Calculated results with some random noise added

We ran approximate HSE06 hybrid DFT on Nb on Hf's site next to S on O's site in monoclinic HfO2 (P21/c) (remark: a level of Nb_Hf–S_O may be missing) and found that its (3+/1+) charge transition level below the CBM is 3.86 eV.